# Learned estimates of DFT results for materials that may not exist (not calculations)

| crystal | symmetry | functional | estimated Eg^dir [eV] |
|---|---|---|---|
| monoclinic P₃O₇ | No. 15 | ML-DFT-HSE06 | 6.6 |
| orthorhombic Lu₂CaO₄ | No. 62 | ML-DFT-HSE06 | 5.2 |
| tetragonal SiN₂ | No. 119 | ML-DFT-HSE06 | 6.1 |
| Zr8As3SN3O6 | P312 | ML-r²SCAN+rVV10 | 0.8 |
| orthorhombic Sn₂GeO₆ | No. 72 | ML-DFT-HSE06 | 3.6 |
| trigonal Mg₃TeSe₂ | No. 144 | ML-r²SCAN+rVV10 | 2.9 |
| K3Bi2AcS6 | C2/m | ML-r²SCAN+rVV10 | 2.8 |
| orthorhombic Mo₃AlMgLiO₁₂ | No. 33 | ML-DFT-HSE06 | 5.3 |
| monoclinic MgICl | No. 11 | ML-DFT-HSE06 | 5.0 |
| tetragonal Tl₂SI₄Br₂ | No. 139 | ML-DFT-HSE06 | 1.8 |
| rhombohedral SnTiMg₂S₆ | No. 146 | ML-DFT-HSE06 | 1.8 |
| cubic Pb₂Cs₂O₃ | No. 199 | ML-r²SCAN+rVV10 | 2.0 |
| orthorhombic MnLiGeO₄ | No. 74 | ML-DFT-HSE06 | 3.0 |
| orthorhombic P₂O₅ | No. 19 | ML-GW (G0W0@r²SCAN) | 8.7 |
| tetragonal TiHfSr₂N₄ | No. 129 | ML-HSEsol | 1.9 |
| triclinic C₁₆H₁₁F₃Te₂O₃ | No. 2 | ML-r²SCAN+rVV10 | 2.6 |